Crystal & Space group & Theory & Ionization potential (IP) [eV] \\
\hline
(20-1)-oriented monoclinic Ge2TeSe6 surface & C2/m & ML-r²SCAN+rVV10 & 5.54 \\